A fitted model's guesses for materials that may not exist (not calculations)

Mg₂MnNb₂MoO₁₀ in Cc, (1 0 1) surface, from the bulk band edges / ML-HSE06 / ionisation energy: 5.9 eV
Zn₂TeO₅ in Cmcm, (1 0 0) surface, from the bulk band edges / ML-r2SCAN / ionisation energy: 6.8 eV
orthorhombic YInO₃, (1 2 1) surface, from the bulk band edges / ML-HSE06 / ionisation energy: 7.4 eV
LaNb₃O₉ in P6₃/m, (101̄0) surface, from the bulk band edges / ML-r2SCAN+rVV10 / ionisation energy: 8.2 eV
Ba₂LaInO₆ in C2/m, (3 1 1̄) surface, from the bulk band edges / ML-HSE06 / ionisation energy: 5.9 eV
cubic ZrOS, (2 1 0) surface, from the bulk band edges / ML-r2SCAN / ionisation energy: 6.7 eV
Ca3MgPtO6 in R3, (10-17) surface, from the bulk band edges / ML-HSE06 / ionisation energy: 5.3 eV
PbCr₂O₄ in Pnma, (1 0 1) surface, from the bulk band edges / ML-r2SCAN+U / ionisation energy: 4.6 eV
TlEuCl₃ in Pnma, (2 1 0) surface, from the bulk band edges / ML-r2SCAN+rVV10 / ionisation energy: 3.7 eV
PmVO₄ in I4₁/a, (1 1 2) surface, from the bulk band edges / ML-r2SCAN (remark: 4f levels left out) / ionisation energy: 7.5 eV
KSb(SO₄)₂ in C2/m, (1 0 0) surface, from the bulk band edges / ML-HSE06 / ionisation energy: 8.4 eV
Rb₂HgO₂ in I4/mmm, (1 1 0) surface, from the bulk band edges / ML-r2SCAN / ionisation energy: 4.1 eV